Ti (space group P6/mmm), dilute Sn solute | ML-r2SCAN meta-GGA | heat of solution from its element: -1.07 eV
amorphous Ga83Al17 oxide | ML-r2SCAN meta-GGA (remark: a learned potential made the glass) | formation energy: -2.39 eV/atom
GeO2 (space group Ia-3), neutral O vacancy, O-rich | ML-r2SCAN meta-GGA | formation energy: 3.68 eV
Ac3SmGaFe3O12 (space group Pnma), Fe vacancy hopping, ion charge: 3, path: the easiest | ML-r2SCAN on a learned potential's paths | migration barrier: 1.99 eV
Y4Sc4Mn3Al3Ge2 (space group Pmmm) | ML-r2SCAN meta-GGA | shear modulus: 47.0 GPa
Tl2Bi2Al2S3Cl8 (space group P-62c) | ML-r2SCAN+rVV10 | formation energy: -1.33 eV/atom
non-crystalline 45.2Ta2O5-31.1TiO2-20.7GeO2-3Nb2O5 (mol%) | ML-r2SCAN meta-GGA (remark: a learned potential made the glass) | static dielectric constant: 18.1
Ge(111) covered by Zr2Cu | ML-r2SCAN with HSE06 band edges (remark: this method failed a lab check) | electron barrier: 0.47 eV
Cd(0001)/PbF2(111) (fluorite type) stack | ML-r2SCAN+rVV10 with HSE06 band edges | electron barrier: 1.87 eV
LaFe2Ge2 (space group I4/mmm), La vacancy hopping, path: the easiest | ML-r2SCAN on a learned potential's paths | migration barrier: 2.69 eV
CoGa on ZnS(001) | ML-r2SCAN with HSE06 band edges (remark: this method failed a lab check) | electron barrier: 1.28 eV
C4H6EuLa3O7 (space group P3221) | ML-r2SCAN+rVV10 | electron effective mass: 26.7 m_e
Mg12Zr7Sc7Zn7Ag7 (space group I-42m) | ML-r2SCAN meta-GGA | plasma frequency: 1.79 eV
Sm2Ir3Ge5 (space group Ibam) | ML-r2SCAN meta-GGA (remark: 4f levels left out) | estimated band gap: 0.00 eV
junction between PbGe0.25Ti0.75O3 and KTaO3 (substrate: Ba0.5Ca0.5Hf0.75Ge0.25O3(001)) | an ML model of a dielectric-dependent hybrid with spin–orbit coupling (remark: this method failed a lab check) | hole barrier from the first layer into the second: 0.93 eV
orthorhombic IrGe(001) contact to orthorhombic CuSbS2(001) | ML-r2SCAN+rVV10 with HSE06 band edges (remark: this method failed a lab check) | electron barrier: 0.68 eV
orthorhombic Cu2GeTe3(010) deposited on trigonal CaMg2Sb2(0001) | ML-r2SCAN+rVV10 (remark: this method failed a lab check) | work of separation: 0.59 J/m²
junction between SrZr0.25Ti0.75O3 and Ca0.5Pb0.5SnO3 (substrate: NdScO3(001)) | an ML model of a dielectric-dependent hybrid with spin–orbit coupling (remark: this method failed a lab check) | electron barrier from the first layer into the second: 0.34 eV
VNiF6 (space group R-3) | ML-r2SCAN+U (remark: without LO-TO splitting) | highest zone-center phonon: 652 cm-1
Ga2Lu4O9 (space group Pbam), (001) face | an ML model of the study of adsorption in HSE06+D4 (starting from r2SCAN's structures) | adsorption energy of H by HSE06+D4: 0.36 eV
PbSr3TeO7 (space group Pnma) | ML-r2SCAN meta-GGA | electron effective mass: 0.78 m_e
TiSe2/single-layer BiOI contact | ML-r2SCAN+rVV10 with HSE06 band edges (remark: this method failed a lab check) | electron barrier: 0.63 eV
Sr2CrSbO6 (space group C2/m) | ML-HSE06 hybrid DFT | electronic permittivity: 4.09
amorphous Mo69Bi24Ge7 oxide | ML-r2SCAN+rVV10 (remark: a learned potential made the glass) | formation energy: -2.11 eV/atom
monoclinic Ni3Sn4(001) contact to cubic KZnF3(100) | ML-r2SCAN+rVV10 with HSE06 band edges (remark: this method failed a lab check) | electron barrier: 2.42 eV
DyCu4Al (space group F-43m) | ML-r2SCAN meta-GGA | bulk modulus: 124 GPa
non-crystalline Si0.39Ta0.34Al0.21Y0.06O1.405N0.42 | an ML model of a learned potential | density: 4.76 g/cm³
Al2V4In5Fe4CoO23 (space group P1) | ML-r2SCAN+U | hole mass: 17.6 m_e
Ca3TeSe2 (space group P63/mmc) | ML-r2SCAN and r2SCAN+rVV10 | electronic permittivity: 5.33
PbSc2Te4 (space group Pnma) | ML-HSE06 hybrid DFT | estimated band gap: 1.21 eV
ScHf3Zn2O2 (space group P3m1), Hf–Sc exchange defect, charge: 0 | ML-r2SCAN meta-GGA | energy to exchange two nearby atoms: -0.09 eV
NaTaO3 (sodium tantalate) (space group Cmcm) | ML-r2SCAN meta-GGA | static dielectric constant: 84